Thanks — so Co1.6MnSi1.4 (space group Fm-3m) has an ML-estimated Young modulus of 300 gigapascals, right?
The ML-estimated elastic modulus E of Nd3B6O11 is roughly 130 GPa.